Estimates for ideal, clean interfaces

| compound | functional | remark | W_sep [J m⁻²] |
|---|---|---|---|
| tetragonal Ba2TiSi2O8(100) with an orthorhombic Ca3VN3(010) overlayer | surrogate r2SCAN+rVV10 | - | 1.3 |
| Pmmn CuTe(001) on P42/mnm GeO2(100) | surrogate r2SCAN+rVV10 | this method failed a lab check: work of separation | 0.3 |